| formula | space group | case | theory | remark | result |
|---|---|---|---|---|---|
| Mg2Cu/Ge(110) Schottky contact | - | - | ML-r2SCAN | - | interface energy per unit area 0.46 J/m2 |
| Sc2Al3Zn6CdAg3S16 | No. 121 | - | ML-r2SCAN+rVV10 | - | average lattice thermal conductivity κL at room temperature without isotope scattering (Boltzmann transport equation, r2SCAN) 1.75 W/m·K |
| LiIn(ZrN2)2 | No. 60 | - | ML-r2SCAN | - | electron effective mass m* 0.75 m_e |
| ScNb2Pd | P4/nmm | - | ML-r2SCAN | - | heat of formation -0.32 eV/atom |
| RbTcO3 | No. 2 | V_{Tc} migration, ion charge: 2, path: the easiest | ML-HSE06 on a learned potential's paths | - | migration energy 1.98 eV |
| Dy4Al2O9 | No. 14 | Dy self-interstitial | ML-DD-RSH-CAM | further charges may be stable; 4f levels left out | (+/0) CTL above the VBM 6.50 eV |
| CuInO2(10-11) slab | No. 194 | from the bulk band edges | ML-r2SCAN | - | ionization potential (IP) 4.61 eV |
| amorphous Ge0.79Hf0.13Ti0.05Bi0.03Ox | - | - | ML-r2SCAN+rVV10 | a learned potential made the glass | formation energy per atom (E_form) -2.02 eV/atom |